Formula, Symmetry, Functional, Predicted energy gap [eV]
Co3Zn13, "Amm2, orthorhombic", ML-r²SCAN, 0.0